Formula, Symmetry, Functional, Result
orthorhombic CrSi₄P₁₂Se₃, #62, ML-r²SCAN, F_vib(100 K) 50.1 meV atom⁻¹
cubic CaNi₃Fe₂Sb₂O₁₂, #201, ML-r²SCAN+U, zero-point energy (ZPE) 67.9 meV atom⁻¹